Estimates from a network trained on simulations for possibly hypothetical materials (not simulated directly):

| formula | space group | method | lateral contraction ratio ν |
|---|---|---|---|
| Co2FeSbO6 | P1, #1 | ML-r2SCAN+U | 0.32 |
| BiO(PO4) | C2/c | ML-r2SCAN+U | 0.27 |
| SbF3 | Imm2 | ML-r2SCAN+U | 0.27 |
| Ti5VRu4 | P4/mmm, #123 | ML-r²SCAN | 0.28 |
| Cu3(HfO3)2(OH)2 | P2_1/c, #14 | ML-r²SCAN | 0.30 |
| Ba3SrCa2S6 | C2/m | ML-r2SCAN+rVV10 | 0.25 |
| Sc3Zn3Al | Imm2 | ML-r²SCAN | 0.23 |
| HgFe(SON)4 | I-4, #82 | ML-r²SCAN | 0.32 |